Properties predicted by machine learning for possibly hypothetical materials:

Task: estimate the ML-r2SCAN result for Ba4Sr2RuTaO12 (C2/m) (remark: without LO-TO splitting).
Answer: highest phonon wavenumber at q = 0 (without LO–TO splitting) 794 cm-1

Q: What does ML-r2SCAN give for AlHf4C3 (P6_3/mmc) (remark: without LO-TO splitting)?
A: The highest phonon wavenumber at q = 0 (without LO–TO splitting) is 646 cm-1.